Estimates, from a fitted model

# ML-estimated formation enthalpy [eV per atom]; ML-estimated Debye temperature Θ_D [K]
La0.02Pr0.98O0.96, -3.02 349
Cr4FNa5O16Si4, -2.73 653
Ni2PtTi, -0.63 419
LuMg2, -0.09 268
FeGaNi2, -0.26 324
BaCa5O6, -3.21 526
AsBr6Cs2Na, -1.39 144
EuTa2Be3Se3O18, -2.17 372